Learned estimates of DFT results for real and hypothetical materials (not first-principles results)

When Pt6TiMg (space group P4/mmm) is calculated with ML-r2SCAN, the incompressibility is 231 GPa.

We ran ML-r²SCAN with hybrid band edges on a-Tb0.7Hf0.3ON0.43/GaN (remark: a learned potential made the glass; this method failed a lab check; 4f levels left out) and found that its conduction band offset (Tb0.7Hf0.3O1N0.43 relative to GaN) is 1.07 eV.

We ran ML-r²SCAN+rVV10 on the TaSe2/ML PdSe2 junction and found that its unrelaxed W_sep is 0.29 J m-2.

When a Cu_{Mg} center in norsethite BaMgC2O6 (space group R-3c) (at the allowed chemical potentials that minimize its formation energy) is calculated with ML-r²SCAN with HSE06 band edges (remark: further charges may be stable), the formation energy (EF = Eg/2) is 0.42 eV.

When C28H32N2Hf2 (space group P-1) is calculated with ML-r²SCAN+rVV10, the hole effective mass is 9.4 mₑ.

When a dilute Si solute in Ca (space group Im-3m) is calculated with ML-r2SCAN, the ΔH_sol (elemental solute reference) is -0.38 eV.

When amorphous Sr38Al27Mg18Si17 oxide is calculated with an ML model of a learned potential, the density (d) is 3.51 g cm⁻³.

We ran ML-HSE06 on Sn2Fe4Sr2Se5S5 (space group P-42m) and found that its estimated band gap is 1.89 eV.

When BaBeVO4F (space group Cc) is calculated with ML-r2SCAN, the ε∞ is 3.31.

When HfTi5N6 (space group C2/m) is calculated with ML-HSE06, the estimated band gap is 0.00 eV.

We ran ML-r2SCAN on Fe5Ni10Ge3P9Rh6 (space group Pm) and found that its elastic shear modulus is 74 GPa.

We ran ML-r²SCAN+rVV10 on Fm-3m Ar(111) on P6/mmm ZrB2(0001), fit 2 (remark: this method failed a lab check) and found that its work of separation per unit area is 0.24 J m-2.

When the ZrAg–ZnO(000-1) interface is calculated with ML-r²SCAN with HSE06 band edges (remark: this method failed a lab check), the n-type barrier height is 0.07 eV.

When Ca2SiHgS5 (space group Cmmm) is calculated with ML-r²SCAN+rVV10, the electron effective mass m* is 0.45 mₑ.

When monolayer ZrSe3 on Au(111) is calculated with ML-r²SCAN+rVV10 with HSE06 band edges (remark: this method failed a lab check), the n-type barrier height is 0.34 eV.

When BiMg2O2(VO4) (space group Pnma) is calculated with ML-r2SCAN, the clamped-ion permittivity ε∞ computed with the r2SCAN functional is 3.77.